Task: estimate the ML-r2SCAN with HSE06 band edges result for YTe on SiGe(001) (remark: this method failed a lab check).
Answer: E$_c$ − E$_F$ at the interface 0.54 eV

Task: estimate the ML-RPBE result for the (2-1-12) surface of TmV15NiAs2Rh2 (P-31m).
Answer: *CO adsorption energy ΔE from RPBE -2.56 eV

Task: estimate the ML-r²SCAN result for Hf$_4$Pt$_4$AgAl$_3$ (P-43m).
Answer: compression modulus 165 GPa

Task: estimate the ML-r²SCAN result for BiCuW$_2$O$_8$ (P-1).
Answer: static dielectric constant ε$_0$ 39.5